Estimates, from a fitted model

# ML-estimated lattice thermal conductivity [W/(m K)]; ML-estimated melting point T_m [kelvin]; ML-estimated formation enthalpy [eV/at.]; ML-estimated volume per atom V₀ [Å³ per atom]; ML-estimated thermal conductivity k [W m⁻¹ K⁻¹]
HfCoBi 8.7 1724 -0.44 19.34 9
Pb₀.₆₅Sn₀.₃₅S 0.79 1098 -0.51 25.5 0.64
CuSbTe₂ 1.38 771 -0.13 27.3 3.5
Li₄Ca₃P₄ 3.12 1534 -1.09 18.55 4.2
NbCoGe 13.8 1846 -0.50 14.12 7.4
Yb₅Al₂As₆ 2.97 1684 -1.18 23.4 1.9
TlGeP₂ 3.59 878 -0.05 23.0 3.7
NdMgV 5.4 1125 0.02 23.5 4.7
WS1.28Se0.72 53 1620 -0.82 18.70 48
Ba₂Sn₃Ag₆Te₈Se₄ 0.291 1034 -0.57 30.0 0.30
AlAs0.5Sb0.5 27.2 1493 -0.41 25.6 23
Ca₅Ga₂Sb₆ [Pbam, #55] 1.30 1297 -0.85 29.0 1.4
La3Zn2As6 [C2/m] 2.21 1597 -1.04 23.5 1.6
VCo₂Sb₂Pd 3.42 1277 -0.26 16.75 5.2
S₀.₈₁Ni₀.₀₈Co₀.₉₂Sb 4.68 1267 -0.40 17.14 4.3
GeBTe₃ 1.93 838 -0.04 26.8 1.6
ZnCdGeS₄ 3.81 1232 -0.73 22.4 1.9
Sr₀.₉₃₀₆Ca₀.₀₀₉₄Fe₄Sb₁₂.₀₇ 1.74 1136 -0.19 22.7 1.9
Te₀.₉₅Pt₀.₀₅CoGe₃ 2.54 994 -0.18 18.62 6.3
Na₁₈Ca₆Al₂Ga₃As₁₅ 1.05 1188 -0.75 24.1 1.3
Ta₃CrBa₆ 1.32 1018 0.16 39.2 0.9
Nb₀.₈Ag₀.₈SbIr₀.₂ 1.15 1432 -0.24 19.92 2.3
SrIn₄S₇ 1.64 1316 -1.04 22.8 1.2
TbN₀.₈₅C₀.₁₅ 8.6 2630 -1.62 15.35 5.4